# Approximate values from a learned model (not calculations)

formula  theory  remark  formation energy [eV atom⁻¹]
amorphous Si49Ta43Sc8 oxide  ML-DFT (r2SCAN)  a learned potential made the glass  -2.98
amorphous Ge25As18Ga57  ML-r²SCAN+D3  a learned potential made the glass  -0.33
melt-quenched amorphous gallium-germanium-selenium-sulfur (13 at.% Ga, 23 at.% Ge, 14 at.% Se and 50 at.% S)  ML-r²SCAN+D3  a learned potential made the glass  -0.38
melt-quenched amorphous Si₂₀.₄Sr₉.₁Al₆.₄Y₁.₉O₆₂.₃  ML-DFT (r2SCAN)  a learned potential made the glass  -3.13
melt-quenched amorphous germanium-antimony-tellurium-sulfur (45 at.% Ge, 7 at.% Sb, 30 at.% Te and 18 at.% S)  ML-r²SCAN+D3  a learned potential made the glass  -0.01
melt-quenched amorphous Si₂₆.₁La₈.₂Y₃O₅₀.₂N₁₂.₅  ML-DFT (r2SCAN)  a learned potential made the glass  -2.76
melt-quenched amorphous scandium-gallium-germanium-tellurium (11 at.% Sc, 7 at.% Ga, 20 at.% Ge and 62 at.% Te)  ML-r²SCAN+D3  a learned potential made the glass  -0.18
melt-quenched amorphous germanium-antimony-selenium (4 at.% Ge, 20 at.% Sb and 76 at.% Se)  ML-r²SCAN+D3  a learned potential made the glass  -0.06
melt-quenched amorphous germanium-silicon-tellurium (17 at.% Ge, 8 at.% Si and 75 at.% Te)  ML-r²SCAN+D3  a learned potential made the glass  0.07
amorphous As32Se12Te56  ML-r²SCAN+D3  a learned potential made the glass  0.10
melt-quenched amorphous Si₁₆Sr₁₁.₇Al₁₁.₄O₆₀.₉  ML-DFT (r2SCAN)  a learned potential made the glass  -3.15
amorphous Ge50Mg50 oxide  ML-DFT (r2SCAN)  a learned potential made the glass  -2.46
melt-quenched amorphous antimony-tellurium-sulfur (8 at.% Sb, 4 at.% Te and 88 at.% S)  ML-r²SCAN+D3  a learned potential made the glass  0.03
amorphous As78Ge22  ML-r²SCAN+D3  a learned potential made the glass  -0.02
amorphous S61Mg39 oxynitride with 21% N  ML-DFT (r2SCAN)  a learned potential made the glass  -2.10
melt-quenched amorphous Si₃₂.₄La₄.₈O₄₃.₉N₁₈.₈  ML-DFT (r2SCAN)  a learned potential made the glass  -2.38